Surrogate-model predictions

[ML-r2SCAN] InP in F-43m, Mn migration by the interstitial mechanism, zinc-blende, charge 0: migration barrier = 0.63 eV
[estimated HSE06] β-Si3N4, Mg_Si substitutional defect immediately neighbouring substitutional Zr on the Si site: binding energy for E_F pinned at mid-gap = 0.06 eV
[ML-HSE06] cubic GaAs, titanium atom occupying a gallium site paired with a gallium vacancy: Fermi-level-dependent binding energy at the valence band's top = 0.27 eV
[ML-predicted HSE06] hexagonal La2O3, Sr occupying one La site and substitutional W on the La site on neighbouring sites: binding energy of the -2 complex = 0.04 eV
[estimated HSE06] wurtzite GaN, Mn on the Ga sublattice and Zn at a site normally held by Ga on neighbouring sites: binding energy (positive if they attract) (Mn_Ga(0) + Zn_Ga(-1) → Mn_Ga–Zn_Ga(-1)) = 0.2 eV
[ML-predicted HSE06] wurtzite AlN, one O atom in an interstitial position paired with C on the Al sublattice at nearest-neighbour distance: binding energy associated with C_Al(+1) + O_i(+1) → C_Al–O_i(+2) = 1.23 eV
[ML-estimated HSE06] polar orthorhombic HfO2, substitutional F on the O sublattice paired with S replacing an O atom: pair binding energy (F_O(-1) + S_O(-2) → F_O–S_O(-3)) = 0.69 eV
[ML-predicted HSE06] monoclinic ZrO2, manganese in place of one zirconium atom beside barium substituting for zirconium: binding energy (positive if they attract) (Ba_Zr(+1) + Mn_Zr(+1) → Ba_Zr–Mn_Zr(+2)) = 0.6 eV